Machine-learning estimates, not calculations

zinc blende boron arsenide, diffusion of interstitial chromium, charge state +3; ML-r2SCAN meta-GGA; migration barrier: 2.5 eV
gallium nitride (GaN), substitutional tin on the gallium site adjacent to substitutional titanium on the gallium site (Sn_Ga–Ti_Ga); ML-estimated HSE06 hybrid DFT; binding energy Eb for neutral defects (isolated defects minus complex): 0.05 eV
gallium phosphide (GaP), phosphorus-site vacancy adjacent to a manganese interstitial defect (V_P–Mnᵢ); ML-estimated HSE06 hybrid DFT; binding energy Eb for V_P (q = -1) + Mnᵢ (q = +1) -> (V_P-Mnᵢ) (q = 0) (isolated defects minus complex): 2.2 eV
α-quartz silica (space group P3₂21), substitutional carbon on the silicon site adjacent to substitutional copper on the silicon site (C_Si–Cu_Si); ML-HSE06 hybrid DFT; binding energy Eb for C_Si (q = 0) + Cu_Si (q = -3) -> (C_Si-Cu_Si) (q = -3) (isolated defects minus complex): 0.77 eV